Surrogate-model predictions

We ran estimated r2SCAN+rVV10 on I-42d MgGeP2(101) on P63/mmc BN(0001) and found that its W_sep is 0.25 J/m^2.
When YAlO₃(100) deposited on AlInAs₂(100) [zincblende (110)] is calculated with estimated r2SCAN+rVV10, the W_sep is 0.95 J/m^2.
We ran estimated r2SCAN+rVV10 on Y₅Ge₃(101̄0) deposited on InTe(100) and found that its W_sep is 1.84 J/m^2.
When Pnma ZrPtGe(100) on Pca21 CoAsS(100) is calculated with estimated r2SCAN+rVV10 (remark: this method failed a lab check: work of separation), the W_sep is 3.11 J/m^2.
When I4/m CsAgO(110) on I-42m Zr3GeO8(101) is calculated with estimated r2SCAN+rVV10, the W_sep is 1.33 J/m^2.
We ran estimated r2SCAN+rVV10 on NbSb₂(101̄) deposited on Tm₂O₂S(0001) (remark: this method failed a lab check: work of separation) and found that its W_sep is 0.67 J/m^2.
When TiRu(100) deposited on Nb₂O₅(001) is calculated with estimated r2SCAN+rVV10 (remark: this method failed a lab check: work of separation), the W_sep is 3.06 J/m^2.
We ran estimated r2SCAN+rVV10 on P4/mmm FeNi(001) on I41/a SrMoO4(001) (remark: this method failed a lab check: work of separation) and found that its W_sep is 1.57 J/m^2.
When In₂O₃(110) deposited on ScAlO₃(001) is calculated with estimated r2SCAN+rVV10, the W_sep is 2 J/m^2.
When Ti₂O(0001) deposited on Tm(0001) is calculated with estimated r2SCAN+rVV10, the W_sep is 3.6 J/m^2.
When Mo(110) deposited on HfB₂(101̄1) is calculated with estimated r2SCAN+rVV10, the W_sep is 4.9 J/m^2.
We ran estimated r2SCAN+rVV10 on MnGa(001) deposited on Ac(111) and found that its W_sep is 2.31 J/m^2.
We ran estimated r2SCAN+rVV10 on the La(001)–BiOCl(001) (matlockite structure) interface (remark: this method failed a lab check: a work of adhesion's change between two substrates) and found that its W_sep is 1 J/m^2.
When CoSi₂(111) deposited on Ta₂Si(112) is calculated with estimated r2SCAN+rVV10, the W_sep is 3.79 J/m^2.
When Nb₃Pt(111) deposited on SrZn₂P₂(0001) is calculated with estimated r2SCAN+rVV10 (remark: this method failed a lab check: work of separation), the W_sep is 3.02 J/m^2.
When TiRe(100) deposited on GaP(110) is calculated with estimated r2SCAN+rVV10 (remark: this method failed a lab check: work of separation), the W_sep is 3.43 J/m^2.